Machine-learning estimates, not calculations

compound & symmetry & case & theory & remark & result \\
\hline
monoclinic Ga2O3 & - & nearest-neighbor pair of Cd replacing a Ga atom and substitutional Ca on the Ga sublattice & ML-predicted HSE06 & shallow levels aren't counted & position of the +1/0 level above the VBM 0.57 eV \\
Hf0.5Zr0.5O2 in hafnia's polar orthorhombic form, with Hf and Zr in alternate (001) planes & - & O_Hf-V_Zr pair & surrogate HSE06 & shallow levels aren't counted & 0/-1 level relative to the VBM 1.57 eV \\
orthorhombic Si2N2O & - & nearest-neighbor pair of N substituting for O and Cl at an O site & ML-predicted HSE06 & shallow levels aren't counted & ε(0/-2) − E_V 4.99 eV \\
diamond (C) & - & nearest-neighbour pair of a single O atom replacing C and Be at an interstitial site & ML-estimated HSE06 & shallow levels aren't counted & transition level above valence band (+1/0) 2.1 eV \\
h-BN & P63/mmc & one O atom in an interstitial position paired with substitutional Ge on the B site at nearest-neighbour distance & surrogate HSE06 & shallow levels aren't counted & ε(+1/-1) referenced to the valence band edge 1.7 eV \\
silicon & - & K substituting for Si next to S on the Si site & ML-HSE06 & shallow levels aren't counted & (+1/0) level measured from the valence band maximum 0.42 eV \\
α-quartz SiO2 & - & nearest-neighbor pair of a Cu atom at an interstitial site and Ba in place of one Si atom & estimated HSE06 & shallow levels aren't counted & ε(0/-1) above the valence band maximum 2.95 eV \\
monoclinic ZrO2 & - & S at a site normally held by O immediately neighbouring B at a site normally held by Zr & ML-estimated HSE06 & shallow levels aren't counted & +5/+3 ionization level above the VBM 1.13 eV \\
monoclinic HfO2 & - & Ti_Hf substitutional defect paired with an extra H atom between lattice sites at nearest-neighbour distance & ML-HSE06 & shallow levels aren't counted & transition level above valence band (-2/-3) 5.58 eV \\
α-Al2O3 & - & Ge_Al substitution next to interstitial copper & ML-predicted HSE06 & shallow levels aren't counted & energy of the +3/+2 transition above the valence band top 2.16 eV \\